Estimates for ideal, clean interfaces

| Crystal | Functional | Remark | Result |
|---|---|---|---|
| Pb(111) on PdSi(111) (MnP structure) | ML-estimated r²SCAN+rVV10 | this method has passed no lab check, and failed one on pairs that react | work of interfacial separation per unit area 1.4 J/m^2 |
| cubic Cu(110) deposited on orthorhombic Ir2Si(010) | ML-estimated r²SCAN+rVV10 | - | interface separation energy 3.6 J/m^2 |
| tetragonal V5Si3(100) deposited on cubic ZrRu(100) | ML-estimated r²SCAN+rVV10 | - | interface separation energy 5.9 J/m^2 |
| interface between Ta(110) and ruthenium diboride-structured RuB2(110) | ML-estimated r²SCAN+rVV10 | this method has passed no lab check, and failed one on pairs that react | work of interfacial separation per unit area 5.4 J/m^2 |
| cubic KCl(100) deposited on tetragonal CaHBr(001) | ML-estimated r²SCAN+rVV10 | - | interface separation energy 0.1 J/m^2 |
| orthorhombic CaTiO3(001) deposited on rhombohedral BiAlO3(11-20) | ML-estimated r²SCAN+rVV10 | - | interface separation energy 2.8 J/m^2 |
| interface between K(110) and Hf-terminated orthorhombic perovskite-structured SrHfO3(010) | ML-estimated r²SCAN+rVV10 | this method failed a lab check: a work of adhesion's change between two substrates | work of interfacial separation per unit area 0.7 J/m^2 |
| cubic TiRu(100) deposited on tetragonal Pt2Si(112) | ML-estimated r²SCAN+rVV10 | - | interface separation energy 4.1 J/m^2 |
| cubic TbTe(100) deposited on tetragonal TiAl(101) | ML-estimated r²SCAN+rVV10 | - | interface separation energy 1.5 J/m^2 |
| F-43m BeTe(110) on Ibam SiSe2(010) | ML-estimated r²SCAN+rVV10 | - | interface separation energy 0.2 J/m^2 |
| interface between Sc(0001) and rock salt-structured SrO(001) | ML-estimated r²SCAN+rVV10 | this method failed a lab check: a work of adhesion's change between two substrates | work of interfacial separation per unit area 1.2 J/m^2 |
| orthorhombic Mo2C(101) deposited on tetragonal Ba2PbO4(112) | ML-estimated r²SCAN+rVV10 | this method failed a lab check: work of separation | interface separation energy 3.3 J/m^2 |